{"compound": "Cu", "space_group": "Fm-3m", "system": "dilute Hf solute", "method": "ML-r2SCAN", "heat of solution from its element [eV]": 0.60}
{"compound": "a-Al0.7Y0.3O0.91N0.39/Si stack", "method": "ML-r2SCAN with hybrid band edges", "remark": "a learned potential made the glass; this method failed a lab check", "electron barrier [eV]": 1.34}
{"compound": "a-Ga–Te–Se (8 at.% Ga, 80 at.% Te and 12 at.% Se)", "method": "ML-r2SCAN+rVV10", "remark": "a learned potential made the glass", "formation energy [eV/atom]": 0.02}
{"compound": "CaLa5Ge2", "space_group": "P42/m", "method": "ML-r2SCAN", "plasma frequency [eV]": 1.73}
{"compound": "monoclinic Cu2HgSiTe2S2", "space_group": "C2, monoclinic", "system": "copper diffusion via vacancies, ion charge: 1, path: the easiest", "method": "ML-HSE06 on a learned potential's paths", "migration barrier [eV]": 0.67}
{"compound": "YRh/AlN(000-1) contact", "method": "ML-r2SCAN", "interface energy [J/m²]": 1.67}
{"compound": "rhombohedral Al2TlCl8", "space_group": "R-3, rhombohedral", "method": "ML-HSE06", "estimated band gap [eV]": 1.63}
{"compound": "amorphous B72Cu28 oxide", "method": "ML-r2SCAN", "remark": "a learned potential made the glass", "static dielectric constant": 5.57}
{"compound": "amorphous Ge32Te50Se18", "method": "ML-r2SCAN+rVV10", "remark": "a learned potential made the glass", "Young's modulus [GPa]": 20.3}
{"compound": "monoclinic Sn13Mo2O32", "space_group": "C2, monoclinic", "method": "ML-DD-r2SCANH with spin-orbit coupling", "estimated band gap [eV]": 3.93}
{"compound": "Sr4NiSn8Rh3", "space_group": "P3m1", "method": "ML-r2SCAN", "phonon-limited resistivity at 300 K [μΩ cm]": 33.7}
{"compound": "PbS(111) with a Co2FeAl(100) overlayer", "method": "ML-r2SCAN+rVV10", "remark": "this method failed a lab check", "work of separation [J/m²]": 1.75}
{"compound": "InP3/AlGaN2(10-10) contact", "method": "ML-r2SCAN with HSE06 band edges", "remark": "this method failed a lab check", "electron barrier [eV]": 1.59}
{"compound": "a-Zr0.5Sn0.39Ga0.11Ox", "method": "ML-r2SCAN+rVV10", "remark": "a learned potential made the glass", "density [g/cm³]": 5.87}
{"compound": "tetragonal CdZnTe2", "space_group": "I-42d, tetragonal", "system": "Li(Zn) defect", "method": "an ML model of the study of a defect (r2SCAN+rVV10, against HSE06's band edges)", "remark": "further charges may be stable", "defect's formation energy in mid-gap, under the growth that favours it [eV]": -0.02}
{"compound": "monolayer α-In2Se3 (tetrahedral In down) on PdBi2", "method": "ML-r2SCAN+rVV10", "unrelaxed work of separation [J/m²]": 0.32}